Calculated results with some random noise added

InGaZnO$_{4}$ (space group P2/m, No. 10), aluminum atom occupying a zinc lattice site paired with a gallium-on-zinc antisite defect, ordered mixed crystal | approximate DFT-HSE06 | binding energy (positive if they attract) (between neutral defects): -0.24 eV
SiGe (space group F-43m), Ru migration by the interstitial mechanism, ordered zinc-blende, charge 0, unpaired electrons: 2 | approximate DFT-r2SCAN (remark: The search reached its limit of time before it had tried every likely hop, so a lower path is likelier than usual) | migration barrier (in all three dimensions): 0.72 eV
low quartz (SiO$_{2}$), fluorine atom occupying an oxygen lattice site paired with a phosphorus atom occupying a silicon lattice site | approximate DFT-HSE06 | binding energy (positive if they attract) (F_O(-1) + P_Si(-1) → F_O–P_Si(-2)): 0.33 eV
diamond-cubic Ge (space group Fd-3m), Al on Ge's site next to Al on Ge's site | approximate DFT-HSE06 | binding energy (positive if they attract) (Al_Ge(-1) + Al_Ge(-1) + h⁺ → Al_Ge–Al_Ge(-1)): -0.3 eV
fcc Ni, O$_\text{i}$ migration | approximate DFT-r2SCAN | migration barrier (in all three dimensions): 0.64 eV
BN (space group F-43m), C on N's site next to Mg on B's site | approximate DFT-HSE06 | transition level above valence band (-1/-2): 3.82 eV
A-type La$_{2}$O$_{3}$, strontium atom occupying a lanthanum lattice site paired with a zirconium atom occupying a lanthanum lattice site | approximate DFT-HSE06 (remark: the host may rearrange around Sr_La–Zr_La(+1); the host may rearrange around Sr_La(+1)) | binding energy (positive if they attract) (Fermi level at the host's own trapped hole's level): 0.66 eV
m-HfO$_{2}$, barium atom occupying a hafnium lattice site | approximate DFT-HSE06 (remark: the host may rearrange around Ba_Hf(+1); a lower state of Ba_Hf(+1) may be missing; the host may rearrange around Ba_Hf(0)) | transition level above valence band (+1/0): 0.47 eV
bixbyite Y$_{2}$O$_{3}$, As$_\text{i}$ migration, q = +3 | approximate DFT-HSE06 | migration barrier (in all three dimensions): 2.37 eV
HfSiO4 (space group I41/amd), P on Si's site next to Y on Hf's site | approximate DFT-HSE06 | transition level below conduction band (+1/0): 7.79 eV
zinc-blende GaSb, migration of the Sc$_\text{Ga}$–V$_\text{Ga}$ pair, q = -3 | approximate DFT-r2SCAN | migration barrier (in all three dimensions): 1.6 eV
monoclinic Ga$_{2}$O$_{3}$, aluminum atom occupying a gallium lattice site paired with the oxygen vacancy | approximate DFT-HSE06 | binding energy (positive if they attract) (Fermi level at the conduction band's bottom): 0.02 eV